Estimated by a model fitted to DFT

ML-estimated r2SCAN meta-GGA gives Mo migration by the vacancy mechanism in TaC (space group Fm-3m) (rock-salt, on Ta's site, paired with a vacancy of Ta) a migration barrier of 4.83 eV.
ML-estimated r2SCAN meta-GGA gives Re diffusing interstitially in zinc oxide (space group P6_3mc, hexagonal) (wurtzite, q = +2) a migration barrier of 1.05 eV.
ML-r2SCAN meta-GGA predicts that I migration by the vacancy mechanism in ZnTe (space group F-43m) (zinc-blende, on Te's site, paired with a vacancy of Te, charge +3) has a migration barrier of 1.53 eV.
estimated r2SCAN meta-GGA predicts that vacancy-assisted diffusion of substitutional W on Ga sites in gallium oxide (space group C2/m, monoclinic) (β-phase, q = 0) has a migration barrier of 3.08 eV.
surrogate r2SCAN meta-GGA predicts that W migration by the interstitial mechanism in InP (space group F-43m) (zinc-blende, charge 0) has a migration barrier of 1.23 eV.
ML-predicted HSE06 hybrid DFT gives Hf diffusing interstitially in gallium arsenide (space group F-43m, cubic) (zinc-blende, q = +3) a migration barrier of 1.98 eV.
ML-predicted r2SCAN meta-GGA gives Pd migration by the interstitial mechanism in LaAlO3 (space group R-3c) (rhombohedral, charge +2) a migration barrier of 2.24 eV.
surrogate r2SCAN meta-GGA gives Bi diffusing interstitially in aluminum arsenide (space group F-43m, cubic) (zinc-blende, q = 0) a migration barrier of 1.29 eV.
estimated HSE06 hybrid DFT gives Sn diffusing interstitially in disilicon dinitride oxide (space group Cmc2_1, orthorhombic) (orthorhombic, q = 0) a migration barrier of 0.86 eV.
estimated r2SCAN meta-GGA gives vacancy-assisted diffusion of substitutional Lu on Al sites in aluminum nitride (space group P6_3mc, hexagonal) (wurtzite, q = -3) a migration barrier of 2.87 eV.
surrogate r2SCAN meta-GGA predicts that Pd diffusing interstitially in zinc selenide (space group F-43m, cubic) (zinc-blende, q = +1) has a migration barrier of 0.26 eV.
surrogate HSE06 hybrid DFT predicts that Nb diffusing interstitially in yttrium fluoride (space group Pnma, orthorhombic) (orthorhombic, q = +3) has a migration barrier of 1.89 eV.
ML-predicted r2SCAN meta-GGA gives Sc diffusing interstitially in zinc sulfide (space group F-43m, cubic) (zinc-blende, q = +1) a migration barrier of 1.13 eV.
ML-predicted r2SCAN meta-GGA predicts that vacancy-assisted diffusion of substitutional Re on Be sites in beryllium oxide (space group P6_3mc, hexagonal) (wurtzite, q = 0) has a migration barrier of 2.74 eV.
ML-HSE06 hybrid DFT predicts that Cu diffusing interstitially in alumina (space group C2/m, monoclinic) (θ-phase, q = 0) has a migration barrier of 0.13 eV.
ML-estimated r2SCAN meta-GGA predicts that vacancy-assisted diffusion of substitutional I on O sites in titanium dioxide (space group I4_1/amd, tetragonal) (anatase, q = +3) has a migration barrier of 2.22 eV.